Estimates for ideal, clean interfaces

compound	theory	remark	interface separation energy [J m⁻²]
Zr2Ni(110)/BeO(10-10) interface	ML-estimated r²SCAN+rVV10	this method failed a lab check: work of separation	2.2
I-42m V3S(110) on Pm-3m HfRu(110)	ML-estimated r²SCAN+rVV10	-	3.6